Ti40Cr6Co3Tc2Ni9 (P21/m, monoclinic) | ML-r²SCAN | Drude plasma energy ħΩ_p 1.52 eV
Tl5Cu2Pd5Au3 (P4/mcc, tetragonal) | ML-r2SCAN+rVV10, from the Fermi surface | mean intraband plasma frequency 4.52 eV
Sr2LaMg6Si3Au3 (P2, monoclinic) | ML-r²SCAN | Drude plasma energy ħΩ_p 2.56 eV
Ti8Ga2Re2N3 (Cmcm) | ML-r²SCAN | Drude plasma energy ħΩ_p 2.29 eV
SrAl9Pd2 (I41/amd) | ML-r²SCAN | Drude plasma energy ħΩ_p 3.65 eV
ZrNbAu (P4/nmm, tetragonal) | ML-r²SCAN | Drude plasma energy ħΩ_p 4.61 eV
YNi5As2 (Immm, orthorhombic) | ML-r²SCAN | Drude plasma energy ħΩ_p 3.17 eV
LaZn3In3Ag9 (P4/mmm, tetragonal) | ML-r²SCAN | Drude plasma energy ħΩ_p 5.57 eV
Si2Ni4InGe3 (Pm-3m, cubic) | ML-r²SCAN | Drude plasma energy ħΩ_p 5.38 eV
AuSn2S (P-1) | ML-r²SCAN | Drude plasma energy ħΩ_p 4.49 eV
Ba8IrAg2 (C2/m) | ML-r²SCAN | Drude plasma energy ħΩ_p 1.57 eV
MgAu3 (Pm-3m, cubic) | ML-r²SCAN | Drude plasma energy ħΩ_p 8.28 eV
La4Fe2Rh (Fdd2) | ML-r²SCAN | Drude plasma energy ħΩ_p 1.57 eV
Sc5Ge4 (Cmce, orthorhombic) | ML-r²SCAN | unscreened plasma frequency ωp from the r²SCAN functional 2.32 eV
Ba2Sr2Cu5Te12Ru3 (P2/m) | ML-r2SCAN+rVV10 | Drude plasma energy ħΩ_p 1.96 eV
Sc2Ni4GaSi3 (P-4m2, tetragonal) | ML-r²SCAN | Drude plasma energy ħΩ_p 4.74 eV
V4C2O (Pbcm) | ML-r²SCAN | Drude plasma energy ħΩ_p 2.47 eV
YAgZn3 (Cmcm, orthorhombic) | ML-r²SCAN | Drude plasma energy ħΩ_p 5.22 eV
La3Zr3ZnNiRu8 (Cm, monoclinic) | ML-r²SCAN | Drude plasma energy ħΩ_p 2.81 eV
CrRh3 (Imm2) | ML-r²SCAN | Drude plasma energy ħΩ_p 4.71 eV
SrPt2Al3 (Cmcm, orthorhombic) | ML-r²SCAN | Drude plasma energy ħΩ_p 3.67 eV
Sc6CP2S3 (C2/m, monoclinic) | ML-r²SCAN | Drude plasma energy ħΩ_p 4.03 eV
YMg2Al5 (Immm, orthorhombic) | ML-r²SCAN | Drude plasma energy ħΩ_p 5.22 eV
TaPd4Pt (Pmmm) | ML-r²SCAN | Drude plasma energy ħΩ_p 4.40 eV
Sr4LaTe5 (I4/mmm, tetragonal) | ML-r2SCAN+rVV10 | Drude plasma energy ħΩ_p 2.00 eV
LaCo2Ni3 (P6/mmm) | ML-r²SCAN | Drude plasma energy ħΩ_p 3.80 eV
La2IrPd3Ga4 (P-4m2, tetragonal) | ML-r²SCAN | Drude plasma energy ħΩ_p 4.05 eV
BaMgSi2 (Pnma, orthorhombic) | ML-r²SCAN | Drude plasma energy ħΩ_p 1.82 eV
CaIr2Rh10 (Cmcm, orthorhombic) | ML-r2SCAN, from the Fermi surface | mean intraband plasma frequency 4.15 eV
Ti8Tc3Ni5 (Pm-3m, cubic) | ML-r²SCAN | Drude plasma energy ħΩ_p 3.16 eV
MgSc2Sb3Ir4Pd2 (P1, triclinic) | ML-r2SCAN+rVV10 | Drude plasma energy ħΩ_p 2.93 eV
Y8CO4Br3 (R-3m, rhombohedral) | ML-r²SCAN | Drude plasma energy ħΩ_p 2.66 eV